{"compound": "Hf5Si3 on AlSb(001)", "method": "ML-r2SCAN with HSE06 band edges", "remark": "this method failed a lab check", "electron barrier [eV]": 1.0}
{"compound": "monolayer ZrS₃ on a Cu(110) electrode", "method": "ML-r2SCAN+rVV10 with HSE06 band edges", "remark": "this method failed a lab check", "electron barrier [eV]": 0.2}